# Learned estimates of DFT results for known or invented materials (not simulated directly)

With ML-r²SCAN+rVV10, we obtain for a-SiBCaAlON (25.8 at.% Si, 9.6 at.% B, 3.3 at.% Ca, 2.9 at.% Al, 28 at.% O and 30.4 at.% N) (remark: a learned potential made the glass) a mass per unit volume of 2.61 g/cm3.
Calculations on amorphous Zr61Fe34Ba5 oxide with ML-r²SCAN+rVV10 (remark: a learned potential made the glass) yield a mass per unit volume of 5.39 g/cm3.